Machine-learning estimates, not calculations

Task: estimate the ML-predicted r2SCAN+rVV10 result for P63/mmc Ta2AlC(0001) on Pm-3m YAg(100).
Answer: work of separation (WoS) 3.6 J/m2

Q: What does ML-predicted r2SCAN+rVV10 give for Cd(0001)/aluminium diboride-structured YB2(10−11) (remark: this method has passed no lab check, and failed one on pairs that react)?
A: The interfacial cleavage energy is 1.7 J/m2.

Q: What does ML-predicted r2SCAN+rVV10 give for hexagonal V2AlC(0001) with a tetragonal MnPd(110) overlayer?
A: The work of separation (WoS) is 4.2 J/m2.

Task: estimate the ML-predicted r2SCAN+rVV10 result for 4H SiC(10-10) with a hexagonal WSe2(0001) overlayer.
Answer: work of separation (WoS) 0.5 J/m2